A fitted model's guesses (not first-principles results):

Within ML-r²SCAN+rVV10, K3Ag3P2 (space group P63/m) is found to have a bulk modulus of 28.5 GPa.
A dilute Mn solute in gold (Au) (space group Fm$\bar{3}$m) was studied in ML-r2SCAN meta-GGA, where its heat of solution from its element equals -0.88 eV.
Within ML-r2SCAN meta-GGA, KLaSiC$_{4}$N$_{8}$ (space group I$\bar{4}$) is found to have an electronic permittivity by r2SCAN of 3.08.
Hf9ScTi7B3N11 (space group R-3) was studied in ML-r2SCAN meta-GGA, where its shear modulus equals 162 GPa.
Within ML-r²SCAN+rVV10 with HSE06 band edges, Zn incorporated on the Ga sublattice (Zn$_{Ga}$) in Ga$_{2}$LuSiTeS$_{2}$ (space group P2$_{1}$/c) (in the growth that favours it most) (remark: further charges may be stable) is found to have a formation energy with Fermi level in mid gap of 0.58 eV.
Within ML-r²SCAN+rVV10, Pb5H8N4O3 (space group P21) is found to have a mean electron mass of 0.57 m_e.
Ac$_{2}$AsSe (space group R$\bar{3}$m) was studied in ML-HSE06 hybrid DFT, where its estimated band gap equals 0.00 eV.
melt-quenched amorphous ZrNaPGeO$_{x}$ (Zr:Na:P:Ge = 51:24:14:11) was studied in ML-r²SCAN with HSE06's shift (remark: a learned potential made the glass; this method failed a lab check), where its estimated Tauc gap equals 5.42 eV.
Within ML-HSE06 hybrid DFT, TlAsCl$_{4}$ (space group P2$_{1}$) is found to have an estimated band gap of 4.09 eV.
Mn2VS3 (space group P-6m2) was studied in ML-r²SCAN+rVV10, where its bulk modulus equals 79 GPa.
GaAu$_{5}$Mg (space group P4/mmm) was studied in ML-r2SCAN meta-GGA, where its plasma frequency equals 7.52 eV.
Within ML-HSE06 + SOC, the junction between In$_{x}$Ga$_{1-x}$P (x = 0.6875) and AlP (substrate: InP(001)) (remark: this method failed a lab check) is found to have a hole barrier from the first layer into the second of 0.26 eV.
SiTeSe (space group P1) was studied in ML-r²SCAN+rVV10, where its mean electron mass equals 0.55 m_e.
Sn$_{2}$Pd$_{3}$V (space group Cmmm) was studied in ML-r2SCAN meta-GGA, where its plasma frequency equals 2.74 eV.
Within ML-r²SCAN+rVV10 with HSE06 band edges, the CaGa$_{4}$O$_{7}$(20$\bar{1}$) (C2/c)/MgBe$_{2}$N$_{2}$(0001) (P$\bar{3}$m1) heterojunction is found to have a valence offset (film less substrate) of -2.04 eV.
SnRa$_{2}$O$_{4}$ (space group I4/mmm) was studied in ML-HSE06, on the structure from r²SCAN+U, where its electronic permittivity equals 3.95.